Rough figures, taken from calculations and perturbed at random

Task: estimate the approximate HSE06 result for an extra Li atom between lattice sites with C at a site normally held by Ge as its nearest neighbour in germanium (remark: the host may rearrange around C_Ge–Li_i(-1); at or just beyond a band edge in HSE06).
Answer: +1/-1 transition level relative to the CBM (downward) -0.09 eV